Estimates, from a fitted model

# ML-estimated band gap [eV]; ML-estimated coefficient of thermal conductivity [W/(m K)]
Na2CaSb2O7, 3.8, 2.76
CeMg3As3, 0.80, 2.91
TeB2Pb6Se12, 1.1, 0.409
InP0.94Sb0.06, 1.2, 19.3
CsClBiSb4, 0.9, 0.60
ScTlTe0.05S1.95, 1.5, 1.31
Ba0.3Sr1.7ZnWO6, 3.6, 2.29
K6GePd3Br16, 1.6, 0.59
Hg0.78Cd0.22Se, 0.48, 0.92
LaMg2O5, 4.7, 4.02
DyInO3, 3.7, 9.1
EuO8ScV2, 3.2, 4.45
AgSc0.3Ga0.7TiSe4, 0.8, 0.60
RbAlH4, 6.2, 2.59
RuAs3, 0.47, 9.7
Na2O7SrTa2 (I4/mmm), 3.8, 2.02